Calculated results with some random noise added

| crystal | space group | case | theory | remark | result |
|---|---|---|---|---|---|
| GaSb | F-43m | Ta migration by the interstitial mechanism, zinc-blende, charge +1, unpaired electrons: 2 | approximate r2SCAN | The search reached its limit of time before it had tried every likely hop, so a lower path is likelier than usual | migration barrier (in all three dimensions) 1.35 eV |
| zinc-blende ZnSe | - | -1 state of substitutional Sc on the Zn sublattice diffusing with a Zn vacancy | approximate HSE06 | - | hopping barrier for long-range diffusion (in all three dimensions) 1.49 eV |
| orthorhombic YF3 | - | interstitial Sn atoms [0] | approximate r2SCAN | - | hopping barrier for long-range diffusion (along [0 1 0]) 1.07 eV |
| C | - | N_C bound to a nearest-neighbour C vacancy with charge -1, diamond-cubic, unpaired electrons: 2 | approximate r2SCAN | If the spin changes on the way, to 0 unpaired electrons, the barrier in r2SCAN could be as low as 5.76 eV; If the spin changes on the way, to 0 unpaired electrons, the barrier in HSE06 could be as low as 6.05 eV, or lower if opposite spins part | rate-limiting migration barrier (in all three dimensions) 6.24 eV |